# Learned estimates of DFT results for possibly hypothetical materials

Ba3Ni2PdO9 (space group P63/mmc) by ML-hybrid DFT (HSE06) → estimated band gap Eg 2.81 eV
SrRhSi (space group P-6m2) by ML-hybrid DFT (HSE06) → estimated band gap Eg 0.00 eV
Na2SrCdAs2 (space group Pmc21) by ML-hybrid DFT (HSE06) → estimated band gap Eg 0.77 eV
CoPtCl6 (space group C2/c) by ML-hybrid DFT (HSE06) → estimated band gap Eg 2.97 eV